Within ML-r²SCAN, a-Co0.75Fe0.15P0.1 (remark: a learned potential made the glass) is found to have a formation energy E_f of 0.0 eV per atom. Within ML-r²SCAN+rVV10, non-crystalline Al0.37Zn0.35Sn0.28O1.47 (remark: a learned potential made the glass) is found to have a formation energy E_f of -2.2 eV per atom. amorphous Ni85B7Si8 at 2.232 g/cm³ was studied in ML-r²SCAN+rVV10 (remark: a learned potential made the glass), where its formation energy E_f equals 0.1 eV per atom. Within ML-r²SCAN, amorphous Co69B22C9 (remark: a learned potential made the glass) is found to have a formation energy E_f of 0.1 eV per atom. Within ML-r²SCAN+rVV10, non-crystalline Al0.72Sc0.1Si0.1Ba0.08O1.51 (remark: a learned potential made the glass) is found to have a formation energy E_f of -3.3 eV per atom. a-Ti0.5B0.36Fe0.14 was studied in ML-r²SCAN (remark: a learned potential made the glass), where its formation energy E_f equals -0.3 eV per atom. non-crystalline La0.96Te0.04Ox was studied in ML-r²SCAN+rVV10 (remark: a learned potential made the glass), where its formation energy E_f equals -3.6 eV per atom. amorphous C57H43 at 2.391 g/cm³ was studied in ML-r²SCAN+rVV10 (remark: a learned potential made the glass), where its formation energy E_f equals 0.2 eV per atom.